Task: estimate the ML-r²SCAN result for orthorhombic Ge2 La1 O10 Sm3 (P2221, No. 17).
Answer: strongest IR peak position 511 1/cm

Q: What does ML-r²SCAN give for Ag2Al2TeS3 (R3m)?
A: The double refraction is 0.088.

Q: What does ML-r²SCAN give for triclinic Ni1 P4 Si4 (P1, No. 1)?
A: The single-crystal elastic constant C33 is 192 GPa.

Task: estimate the ML-r²SCAN result for cubic MgAl2Cr intermetallic (F-43m, No. 216).
Answer: real part of the dielectric function at 633 nm 0.0

Task: estimate the ML-r²SCAN result for InRh3O6 (Pc).
Answer: atomisation energy per atom 4.71 eV/atom

Task: estimate the ML-r2SCAN+rVV10 result for triclinic Cu1 Hf1 O5 Sb1 (P1, No. 1).
Answer: magnetization 0.004 T

Q: What does ML-r²SCAN give for amorphous Co0.68Y0.25Nb0.07 (remark: a learned potential made the glass)?
A: The mean nearest-neighbour bond distance is 2.812 Å.

Q: What does ML-r²SCAN give for hexagonal tantalum niobium tin boride TaNbSnB (P-6m2, No. 187)?
A: The reflection dip wavelength λ_dip is 550 nm.

Task: estimate the ML-r²SCAN result for cubic magnesium iridium arsenide Mg2Ir6As (Fm-3m, No. 225).
Answer: energy of the lowest-lying plasmon 19.6 eV

Q: What does ML-r²SCAN give for Al2Mo2Ge2N (C2/m)?
A: The d(log moment)/d(log volume) is 3.78.

Q: What does ML-r2SCAN+rVV10 shifted to the HSE06 gap give for monoclinic cesium strontium barium chloride Cs3Sr2BaCl9 (C2/c, No. 15)?
A: The Abbe number is 47.0.

Q: What does ML-r²SCAN give for tetragonal calcium gold indium silicide Ca2Au3InSi4 (P-4m2, No. 115)?
A: The real part of the dielectric function at 633 nm is 5.8.

Q: What does ML-r2SCAN+rVV10 give for triclinic Ga1 Nb1 O48 Si22 (P1, No. 1)?
A: The V/N is 13.5 Å^3/atom.

Task: estimate the ML-HSE06 result for hexagonal europium aluminum bromide EuAl2Br8 (P63cm, No. 185).
Answer: αel 34.0 Å³ per formula unit

Q: What does ML-HSE06 + spin-orbit coupling give for the ZnSTe (Te fraction 0.3125)–In0.1875Al0.75Ga0.0625P heterointerface, pseudomorphic on AlAs0.5P0.5(110)?
A: The predicted band gap Eg of In0.1875Al0.75Ga0.0625P is 2.25 eV.

Task: estimate the ML-r²SCAN result for orthorhombic Ni5Cd3 intermetallic (Cmmm, No. 65).
Answer: magnitude of the spin polarisation of the Fermi-level density of states 40.1 %

Task: estimate the ML-r2SCAN+rVV10 result for trigonal Mo3 S4 Te2 (P3m1, No. 156).
Answer: longitudinal speed of sound 3.96 km s⁻¹

Task: estimate the ML-r2SCAN+rVV10 result for Fm-3m BaTe(100) with a P63mc AlN(11-20) overlayer.
Answer: dipole-induced potential shift at the interface 0.73 eV

Q: What does ML-r²SCAN give for hexagonal C2 Pt1 Si1 V4 (P-6m2, No. 187)?
A: The abs. cross section per particle volume (small sphere in water, 400–700 nm) is 14.1 μm²/μm³.

Q: What does ML-r2SCAN+rVV10 give for Fm-3m HfN(100) with a Pm-3m ScAl3(111) overlayer?
A: The work function difference (ScAl3 minus HfN) is 2.26 eV.

Q: What does ML-r²SCAN give for CaHfTeO6 (Pca21)?
A: The valence-band density-of-states effective mass is 10.0 m_e.

Task: estimate the ML-r²SCAN result for rhombohedral Ta2Ti3Co intermetallic (R-3m, No. 166).
Answer: bulk modulus under hydrostatic loading 169 GPa

Q: What does ML-r2SCAN+rVV10 give for Pmmn CuTe(001) on P4mm PbTiO3(100)?
A: The smallest cross-interface atomic separation is 3.20 Å.

Q: What does ML-r²SCAN give for Sr2Ir4SnAs3 (P-4m2)?
A: The density of states at the Fermi level is 0.370 per eV per atom.

Q: What does ML-r²SCAN give for trigonal sodium neodymium rhodium hydride Na2NdRhH6 (P-3m1, No. 164)?
A: The valence-band density-of-states effective mass is 3.22 m_e.

Q: What does ML-r²SCAN give for orthorhombic Pr2TaInRh2 intermetallic (Cmce, No. 64)?
A: The reflectivity at 450 nm is 50.2 %.

Task: estimate the ML-r²SCAN result for tetragonal Hf2GaBi3 intermetallic (P-4m2, No. 115).
Answer: imaginary part of the interband dielectric function at 5 eV 12.5

Task: estimate the ML-r²SCAN result for tetragonal manganese palladium phosphide Mn3PdP (P4/m, No. 83).
Answer: vibrational free energy F_vib at T = 298 K -13 meV atom⁻¹

Task: estimate the ML-r2SCAN+rVV10 result for amorphous B0.46Si0.42Fe0.12 (density 2.411 g/cm³) (remark: a learned potential made the glass; the potential biases the coordination).
Answer: mean coordination number ⟨r⟩ 5.2

Q: What does ML-r²SCAN give for cubic Al3 Cl1 Na4 O12 Si3 (P-43n, No. 218)?
A: The predicted minimum direct band gap is 5.43 eV.

Task: estimate the ML-HSE06 result for trigonal rubidium sodium tungsten oxide Rb3NaW2O8 (P-3m1, No. 164).
Answer: sub-bandgap reflectance 0.0546

Task: estimate the ML-r²SCAN result for Li4Cu4CoAs5 (P4/mmm).
Answer: magnetization 0.007 T